| formula | space group | method | E_f [eV/atom] |
|---|---|---|---|
| K2BaAu4 | Pmma | ML-r²SCAN | -0.52 |
| AgAu3Ba2Cu4 | P6mm | ML-r²SCAN | -0.27 |